Estimates, from a fitted model

Columns: ML-estimated volume resistivity [μΩ cm]; ML-estimated thermal conductivity [W m⁻¹ K⁻¹]; ML-estimated formation enthalpy [eV/atom]; ML-estimated bulk modulus K [GPa]
Li$_2$Zn$_{0.95}$SiAu$_{0.05}$ is 113, 5.5, -0.29, 48.4
TbMn2Ge2 is 127, 4.33, -0.56, 95
CuHf is 28.8, 29.3, -0.19, 123
Mn$_3$CrSi$_3$Ag$_3$ is 127, 6.3, -0.11, 107
TlEu(FeAs)$_4$ is 249, 2.93, -0.39, 54
Rh$_{0.3}$Pb$_{2.7}$ is 80, 9.6, -0.08, 43.5
Nb$_{4.72}$V$_{0.05}$Te$_4$ is 237, 3.95, -0.45, 82
NbRu$_3$Mn$_2$ is 55, 17.9, -0.20, 217